Estimates, from a fitted model

Table. ML-estimated conduction-band effective mass [m₀].
AgIn₅O₈ = 0.228
AlMn₂BiO₅ = 0.55
Cd₁.₁₅In₁.₆₁₅Tl₀.₀₈₅Sn₀.₁₅O₄ = 0.215
C2/c Cs2.9K0.1Ge2 = 0.63
Tl3BiS3 = 0.380
Cs₃CaNiI₂Cl₅ = 15.0
CsSe = 0.81
Sr₀.₈₉La₀.₁₁SiS₃ = 1.93
SrB₂H₁₂O₁₀ = 0.59
Sr1.45In0.99Fe0.11Si0.45O4 = 0.53
Mg₂Ge₀.₉₅Si₀.₀₅ = 0.272
TlSeCl = 0.52
BeP₂Sn = 0.372
Zn(CoTe₂)₂ = 0.75
cubic NiPtO₃ (Pm3̄m) = 1.69
BeSnAs2 = 0.283
Sm3AlS6 = 0.70
Cd1.45Fe0.275Al0.825Sn0.45O4 = 0.361
Al3Zn6In3Fe2O18 = 2.12
Mg₃GeSeS₃ = 0.388
Ca0.2Cd0.95In1.7Sn0.15O4 = 0.232
Ca₀.₇₅Cd₀.₇In₁.₁Sn₀.₄₅O₄ = 0.268
Bi₂Sb₄Se₉ = 0.289
Ag₀.₉₅Na₀.₀₅Br = 0.292
NaBeBO3 = 0.61
cubic Ba₀.₈₆₂₅Cd₀.₂₈₇₅In₁.₇Sn₀.₁₅O₄ (Fd3̄m) = 0.308
GeC = 0.376
Ca₃GeTe₄ = 0.292
MgAl2Se4 = 0.319
K7Rb6TaSb2As4 = 0.343
Ba₃.₉₆Sr₀.₀₄SSe₃ = 0.454
Ca₂.₆₈Y₁.₃₂Bi₃ = 0.498